Surrogate-model predictions

We ran estimated r2SCAN on substitutional Mn on the Hf sublattice diffusing with a Hf vacancy with charge -4 in HfO2 (monoclinic) and found that its migration barrier is 2.75 eV.

We ran estimated HSE06 on interstitial Cl and Fe at an interstitial site on neighbouring sites in 4H-SiC (space group P63mc) (remark: shallow levels aren't counted) and found that its transition level above valence band (+3/+2) is 0.02 eV.

We ran ML-HSE06 on a nearest-neighbor pair of P replacing an Al atom and N on the O site in θ-Al2O3 (space group C2/m) (remark: shallow levels aren't counted) and found that its transition level above valence band (-1/-3) is 6.48 eV.

We ran ML-predicted HSE06 on a Co atom at an interstitial site beside P on the O site in β-Ga2O3 (space group C2/m) and found that its neutral binding energy is 2.23 eV.

We ran ML-predicted HSE06 on a single C atom replacing Si and one Si atom in an interstitial position side by side in silicon (remark: shallow levels aren't counted) and found that its thermodynamic charge transition level (+2/0) from the valence band is 0.34 eV.

When In on Zr's site next to interstitial Cl in monoclinic ZrO2 (space group P21/c) is calculated with ML-predicted HSE06 (remark: shallow levels aren't counted), the ε(-1/-2) referenced to the valence band edge is 3.82 eV.

When a complex of gallium on the hafnium site and a hydrogen atom at an interstitial site in HfZrO4 (space group Pc) (an ordered alloy) is calculated with ML-predicted HSE06 (remark: shallow levels aren't counted), the 0/-2 level relative to the VBM is 4.23 eV.

We ran surrogate HSE06 on the nearest-neighbour configuration of the P-on-O substitution and one La atom in place of a host Cu atom in cuprite Cu2O and found that its E_B (neutral) is 1.56 eV.

We ran ML-predicted r2SCAN on C on O moving with a neighbouring V_O in the -2 charge state in wurtzite ZnO and found that its rate-limiting migration barrier is 2.73 eV.

We ran ML-estimated HSE06 on a complex of nitrogen at an oxygen site and tungsten replacing a germanium atom in rutile GeO2 (remark: shallow levels aren't counted) and found that its transition level below conduction band (+2/+1) is 3.22 eV.

When Fe_int^+2 in C (space group Fd-3m) (diamond-cubic) is calculated with ML-r2SCAN, the migration barrier is 2.47 eV.

When the nearest-neighbour pair of a single Zn atom replacing Si and one N atom in an interstitial position in α-quartz SiO2 is calculated with ML-predicted HSE06, the binding energy of the neutral pair is 4.02 eV.